AgSi3O2N4H3 (P-1, no. 2)
functional: ML-r²SCAN+rVV10
predicted change in the smallest direct energy gap per unit volumetric strain: -0.84 eV

aluminum selenide (AlSe2) (Pm, no. 6)
functional: ML-r²SCAN+rVV10
predicted change in the smallest direct energy gap per unit volumetric strain: 0.04 eV

Y6ZrAl2SeS13 (P-1, no. 2)
functional: ML-r2SCAN
predicted change in the smallest direct energy gap per unit volumetric strain: 1.30 eV

Ba2SrCdSbAs3 (R3m, no. 160)
functional: ML-r²SCAN+rVV10
predicted change in the smallest direct energy gap per unit volumetric strain: -2.47 eV

tellurium trioxide (TeO3) (Cmcm, no. 63)
functional: ML-r²SCAN+rVV10
predicted change in the smallest direct energy gap per unit volumetric strain: -6.01 eV

Bi2Ga2Sc2O9 (P-1)
functional: ML-r2SCAN
predicted change in the smallest direct energy gap per unit volumetric strain: 1.89 eV

BaGa2Te2S2 (Cccm, no. 66)
functional: ML-r²SCAN+rVV10
predicted change in the smallest direct energy gap per unit volumetric strain: 0.80 eV

Li7Al7Te16S (P4/m)
functional: ML-r²SCAN+rVV10
predicted change in the smallest direct energy gap per unit volumetric strain: 0.69 eV

SbAsOS2 (P4/nmm, no. 129)
functional: ML-r²SCAN+rVV10
predicted change in the smallest direct energy gap per unit volumetric strain: 1.75 eV

calcium indium niobium oxide (Ca2InNbO6) (P21/c, no. 14)
functional: ML-r2SCAN
predicted change in the smallest direct energy gap per unit volumetric strain: -3.83 eV

nickel tin oxide (Ni7SnO16) (P-3m1, no. 164)
functional: ML-r²SCAN+U
predicted change in the smallest direct energy gap per unit volumetric strain: 1.28 eV

BaSrGaSiP (P21/m, no. 11)
functional: ML-r²SCAN+rVV10
predicted change in the smallest direct energy gap per unit volumetric strain: 0.89 eV

CaYAuOS2 (Cmcm, no. 63)
functional: ML-r2SCAN
predicted change in the smallest direct energy gap per unit volumetric strain: -1.06 eV

Ca2P2O5 (P-1, no. 2)
functional: ML-r2SCAN
predicted change in the smallest direct energy gap per unit volumetric strain: 0.61 eV

lutetium aluminum oxide (LuAl3O6) (P42/nmc, no. 137)
functional: ML-r2SCAN
predicted change in the smallest direct energy gap per unit volumetric strain: -6.93 eV

SrNiZn2F8 (P-1)
functional: ML-r²SCAN+U
predicted change in the smallest direct energy gap per unit volumetric strain: -0.99 eV